Surrogate-model predictions

Within estimated r2SCAN+rVV10, the tetragonal NbAs(001)/trigonal Ag2F(01-11) interface is found to have a work of separation of 3.2 J/m^2. the cubic Co2MnSi(111)/rhombohedral Sb(0001) interface was studied in estimated r2SCAN+rVV10, where its work of separation equals 2.4 J/m^2. Within estimated r2SCAN+rVV10, the CaCu5-type YCo5(10-10)/orthorhombic TiGe2(111) interface is found to have a work of separation of 3.3 J/m^2. Within estimated r2SCAN+rVV10, the tetragonal Y2BiO2(103)/hexagonal TaB2(10-12) interface is found to have a work of separation of 2 J/m^2. Within estimated r2SCAN+rVV10, the hexagonal Zr5Si3(10-10)/MAX-phase Zr2InN(0001) interface is found to have a work of separation of 3.9 J/m^2. the antiperovskite K3AuO(110)/orthorhombic Sr3GeO(100) interface was studied in estimated r2SCAN+rVV10, where its work of separation equals 1.4 J/m^2. Within estimated r2SCAN+rVV10, the orthorhombic AgCuS(100)/rhombohedral Sr2NI(0001) interface is found to have a work of separation of 0.5 J/m^2. Within estimated r2SCAN+rVV10, the Fe(110)/NbB(010) interface (remark: this method has passed no lab check, and failed one on pairs that react) is found to have a work of separation of 4.4 J/m^2. the hexagonal Pt2B(10-10)/MAX-phase Ti2GaN(0001) interface was studied in estimated r2SCAN+rVV10, where its work of separation equals 5.6 J/m^2. Within estimated r2SCAN+rVV10, the cubic RbBr(100)/cubic C(110) interface is found to have a work of separation of 0.4 J/m^2. the cubic SrMnO3(100)/orthorhombic MoO3(100) interface was studied in estimated r2SCAN+rVV10, where its work of separation equals 1.1 J/m^2. the hexagonal ZrNi3(10-11)/cubic Ir(111) interface was studied in estimated r2SCAN+rVV10, where its work of separation equals 4.8 J/m^2. Within estimated r2SCAN+rVV10, Pnma PdSi(101) on Im-3m Na(110) is found to have a work of separation of 1.5 J/m^2. the trigonal AgScSe2(10-12)/tetragonal CdAs2(100) interface was studied in estimated r2SCAN+rVV10, where its work of separation equals 0.8 J/m^2. Within estimated r2SCAN+rVV10, the tetragonal Hf2Ge(112)/fcc Cu(111) interface is found to have a work of separation of 3.3 J/m^2. Within estimated r2SCAN+rVV10, Pm-3m HfRu(110) on Fm-3m Pd(100) is found to have a work of separation of 5.2 J/m^2.